{"compound": "Al3 La2 N24 Ta11", "space_group": "P-1", "method": "ML-r2SCANh", "high-frequency relative permittivity": 8.6}